Estimates, from a fitted model

The room-temperature ML-estimated polycrystalline bulk modulus for Cmmm Na3Fe20 is approximately 110 GPa. The room-temperature ML-estimated energy gap for CsNaIn3GaS7 is approximately 2.99 electron volts. The room-temperature ML-estimated lattice constant for Rb₁.₀₅La₀.₉₅O₃ (Pm-3m, no. 221) is approximately 4.612 Å.